In what follows, the ML-estimated longitudinal velocity of Cr2Mo3S9 (chromium molybdenum sulfide) is taken as 4.51 km·s⁻¹.
Similarly, the ML-estimated longitudinal acoustic velocity of BaH4SO6 is 4.0 km/sec.